- MgAl2GeN4 in No. 121, V_N: ML-DD-RSH-CAM (remark: further charges may be stable) acceptor level (-1/0) above E_v 4.83 eV
- Pnma Ni3B(001) on P4/nmm SnO(001): ML-r2SCAN+rVV10 with HSE06 band edges (remark: this method failed a lab check) n-type barrier height -0.07 eV